Machine-learned estimates follow: all values approximate what the named method would give, and none is a calculation or measurement. Some random noise has been added.

In the ML-HSE06 description of interstitial Na and a single Zr interstitial in adjacent positions in the germanium lattice, the complex binding energy (sum of the two neutral formation energies minus that of the neutral pair) is 0.95 eV.
The short answer is that the ML-HSE06 attachment energy (one extra neutral interstitial joining a neutral cluster, positive if bound) for the Ga3V complex in silicon after capturing interstitial Na is 2.20 eV.
If ML-HSE06 is used for interstitial Ag in the first coordination shell of the Fe_i defect in Si (Fd-3m) (remark: all defects neutral), the resulting defect-pair binding energy is 0.7 eV.
We consider the 1NN complex of Sn substituting for Si with one Fe atom in place of a host Si atom in SiGe, for which the ML-HSE06 neutral-state binding energy is 0.5 eV.
At the ML-HSE06 level, the incremental binding energy (separate cluster and interstitial minus the combined complex, all neutral) for Mo at an interstitial site trapped by the vacancy-centred C4V cluster in Si (Fd-3m) is 2.7 eV.
According to ML-HSE06, the neutral-pair binding energy for a complex of a substitutional Ti atom and Ge occupying one Si site at nearest-neighbour separation in Si (Fd-3m) equals 0.3 eV.
The value we adopt for the ML-HSE06 neutral complex binding energy of the 1NN complex of an extra Ni atom between lattice sites with Zr substituting for Si in silicon is 1.8 eV.
